{"formula": "MgBe5C2N4", "sg": "#166", "xc": "ML-DFT-r2SCAN", "optical dielectric constant calculated with r2SCAN": 5.2}
{"formula": "SrNiZnGa", "sg": "#160", "xc": "ML-DFT-r2SCAN", "intraband plasma frequency [eV]": 5.0}
{"formula": "Rb2GeN2", "sg": "#72", "case": "for T = 300 K", "xc": "ML-r²SCAN+rVV10", "monoisotopic lattice thermal conductivity [W/(m·K)]": 4}
{"formula": "Eu2PoTeO6", "sg": "P21/c", "xc": "ML-r²SCAN+U and HSE06", "ε∞": 5.0}
{"formula": "CuHg2V2O8", "sg": "#14", "case": "(101)-oriented surface", "xc": "ML-r²SCAN+U+rVV10", "specific surface energy [J/m²]": 0.7}
{"formula": "Au(001)/CaF2(111) interface", "xc": "ML-r²SCAN+rVV10 with HSE06 band edges", "φBn [eV]": 4.6}
{"formula": "a-B0.6Si0.18K0.12P0.1O1.57", "xc": "ML-r²SCAN+rVV10", "remark": "a learned potential made the glass", "energy of formation ΔEf [eV/atom]": -2.6}
{"formula": "interface of In0.1875Ga0.8125As0.1875Sb0.8125 with Al0.5Ga0.5As0.4375Sb0.5625, pseudomorphic on InP(001)", "xc": "ML-HSE06 + spin-orbit coupling", "remark": "this method failed a lab check", "electron barrier from In0.1875Ga0.8125As0.1875Sb0.8125 into Al0.5Ga0.5As0.4375Sb0.5625 [eV]": 0.4}
{"formula": "Sr3MgO4", "sg": "Cmmm", "xc": "ML-DFT-r2SCAN", "formation energy [eV/atom]": -2.8}
{"formula": "Ce2Sc2O7", "sg": "#227", "xc": "ML-DFT-r2SCAN", "r2SCAN-BTE orientationally averaged lattice thermal conductivity at room temperature in the isotopically pure limit [W/(m·K)]": 3.1}
{"formula": "half-Heusler YNiSb(110)/cubic RuSi(110)", "xc": "ML-r²SCAN+rVV10 with HSE06 band edges", "hole barrier from YNiSb into RuSi [eV]": -0.2}
{"formula": "NaPbB5O9", "sg": "#14", "case": "Y_Pb", "xc": "ML-DD-RSH-CAM", "remark": "further charges may be stable", "(0/-) charge transition level above the VBM [eV]": 6.5}